# Output of a DFT surrogate for known or invented materials (not calculations)

According to ML-r2SCAN, Sc$_{2}$In$_{2}$Cu$_{6}$Ni$_{3}$Ir in P1, #1 has a plasma energy of 3.57 eV. At the ML-r2SCAN level, Co$_{2}$CuSi$_{2}$ in P4/mbm, #127 shows a plasma energy of 3.77 eV. At the ML-r2SCAN level, Co$_{3}$Te$_{2}$N$_{2}$ in C2/m, #12 shows a plasma energy of 2.31 eV. At the ML-r2SCAN level, Sr$_{2}$Ir$_{4}$ZnSb$_{3}$ in P$\bar{4}$m2, #115 shows a plasma energy of 3.41 eV.